CoCu$_2$S$_3$ [P$\bar{3}$m1, No. 164] by ML-r2SCAN meta-GGA (remark: without LO-TO splitting) → highest phonon wavenumber at q = 0 (without LO–TO splitting) 365 cm-1
RhBa$_3$As$_3$ (10$\bar{1}$0) [P6$_3$, No. 173] by an ML model of the study of adsorption in HSE06+D4 (starting from r2SCAN's structures) → adsorption energy ΔE_F calculated with HSE06+D4 -1.9 eV